None of the values below was calculated or measured; each is a machine-learned estimate of what the named method would yield. Some random noise has been added.

Density functional theory with surrogate r2SCAN puts the best-site segregation energy (interface minus semiconductor interior) for a single Ga atom replacing Ge at the interface between C49-TiSi2 and Ge(001) (remark: an idealized interface) at about -0.5 eV.
In surrogate r2SCAN+rVV10, the work of separation (relaxed separated slabs minus the joined interface, per unit area, with the impurity on its preferred side) associated with rutile-type TiO2(101) coated with Re(0001), with O at an areal density of 11.0 nm^-2 at the boundary (remark: this method failed a lab check: a work of adhesion's change between two substrates) is about 0.64 J/m².
When a single Cr interstitial at the plane of contact between VN and Si(001) (remark: an idealized interface) is treated with surrogate r2SCAN, the minimum segregation energy (interface minus semiconductor interior, at the most favourable site) is -1.8 eV.
Going by surrogate HSE06, the total neutral-cluster binding energy for the dopant-decorated vacancy Sn2InV in germanium should be 2.1 eV.
With exchange and correlation described by surrogate HSE06, the neutral-pair binding energy (positive when the pair is more stable than its separate neutral parts) for Ge with a single vacancy sitting right next to the Ca_Ge substitutional defect is 2.7 eV.
The surrogate r2SCAN result for the segregation energy of an interstitial Fe atom at the buried interface of ScGe-covered SiGe(001) (remark: an idealized interface) is -1.6 eV.
